* HfTc2O6 (P-31m): ML-r2SCAN ΔHf -2.36 eV atom⁻¹
* cubic Ti4Ga2O (Fd-3m, cubic), Ga–Ti antisite pair, charge: 0: ML-r2SCAN defect formation energy E_form of a closely spaced antisite pair 2.39 eV
* β-Ga1.25Al0.75O3/β-In0.5Al1.5O3, (001) orientation, at the in-plane lattice constant of β-Ga2O3: an ML model of a dielectric-dependent hybrid+SOC (remark: this method failed a lab check) valence band step from the second layer to the first layer 0.21 eV
* film of As2Se3(010) on cubic ZnS(110): ML-r2SCAN+rVV10 with HSE06 band edges valence band step from the substrate to the film 0.64 eV
* orthorhombic Ba3Na8Sr5As8 (Imm2, orthorhombic): ML-r2SCAN clamped-ion permittivity ε∞ computed with the r2SCAN functional 7.64
* rhombohedral Mg3BiSb5 (R3m, rhombohedral): ML-r2SCAN+rVV10 ΔHf -0.16 eV atom⁻¹
* BaCu2S2(100) on Sr2TiO4(001): ML-r2SCAN+rVV10 (remark: this method failed a lab check) work of interfacial separation 1.15 J m⁻²
* Hf-Y-La-O-N glass (cation ratio Hf:Y:La = 66:19:15, N/(N+O) = 0.41): ML-r2SCAN (remark: a learned potential made the glass) static dielectric constant ε0 23.2